Estimates, from a fitted model

Table. ML-estimated Debye temperature [K].
AlFeCu = 386
potassium rubidium chloride K₀.₂₅Rb₀.₇₅Cl (#225) = 179
lutetium ruthenium carbide LuRuC₂ = 424
Mo₅Si₀.₉Ge₀.₁B₂ = 512
Pr₀.₂Dy₀.₈ intermetallic = 164
Mo5P1.5B1.5 = 475
BaNi₂Sn₉ intermetallic = 216
lutetium scandium manganese silicide Lu₀.₈₉Sc₀.₁₁MnSi = 345